Estimates for ideal, clean interfaces

{"compound": "Pm-3m TiRu(110) on I4/m Ti5Se4(100)", "method": "ML-predicted r²SCAN+rVV10", "W_sep [J m⁻²]": 1.91}
{"compound": "tetragonal TiAl3(101)/hexagonal BaAgP(0001) junction", "method": "ML-predicted r²SCAN+rVV10", "remark": "this method failed a lab check: work of separation", "W_sep [J m⁻²]": 0.93}
{"compound": "I4/mmm TiH2(112) on P63/mmc Mg(10-11)", "method": "ML-predicted r²SCAN+rVV10", "W_sep [J m⁻²]": 1.47}
{"compound": "Pm-3m NdCd(110) on Pbcm PbO(100)", "method": "ML-predicted r²SCAN+rVV10", "remark": "this method failed a lab check: work of separation", "W_sep [J m⁻²]": 0.8}
{"compound": "cubic BaS(100)/cubic Sc2O3(100) junction", "method": "ML-predicted r²SCAN+rVV10", "W_sep [J m⁻²]": 1.21}
{"compound": "W(110) (Pm-3n)/cubic Al(110) junction", "method": "ML-predicted r²SCAN+rVV10", "W_sep [J m⁻²]": 4.29}
{"compound": "hexagonal CuS(0001)/hexagonal Sr3GaN3(0001) junction", "method": "ML-predicted r²SCAN+rVV10", "remark": "this method failed a lab check: work of separation", "W_sep [J m⁻²]": 1.41}
{"compound": "cubic TaN(100)/cubic ZnSe2(110) junction", "method": "ML-predicted r²SCAN+rVV10", "remark": "this method failed a lab check: work of separation", "W_sep [J m⁻²]": 1.66}
{"compound": "Im-3m Li(100) on I4/mmm Ba2ZrO4(001)", "method": "ML-predicted r²SCAN+rVV10", "remark": "this method failed a lab check: work of separation", "W_sep [J m⁻²]": 0.78}
{"compound": "hexagonal ZrB2(0001)/tetragonal CuInS2(101) junction", "method": "ML-predicted r²SCAN+rVV10", "remark": "this method failed a lab check: work of separation", "W_sep [J m⁻²]": 3.33}
{"compound": "P6/mmm TaB2(10-11) on R-3m Bi(0001)", "method": "ML-predicted r²SCAN+rVV10", "W_sep [J m⁻²]": 0.86}
{"compound": "InSe(0001) (P63/mmc)/rhombohedral RbLuO2(0001) junction", "method": "ML-predicted r²SCAN+rVV10", "W_sep [J m⁻²]": 0.29}
{"compound": "cubic DyH2(110)/orthorhombic NbB(010) junction", "method": "ML-predicted r²SCAN+rVV10", "W_sep [J m⁻²]": 2.5}
{"compound": "tetragonal V3B2(110)/cubic HfRu(111) junction", "method": "ML-predicted r²SCAN+rVV10", "W_sep [J m⁻²]": 4.84}
{"compound": "P63/mmc Zr(10-11) on Pm-3m PdCu3(100)", "method": "ML-predicted r²SCAN+rVV10", "W_sep [J m⁻²]": 3.93}
{"compound": "cubic NiSi2(110)/cubic Co2MnSi(110) junction", "method": "ML-predicted r²SCAN+rVV10", "W_sep [J m⁻²]": 4.03}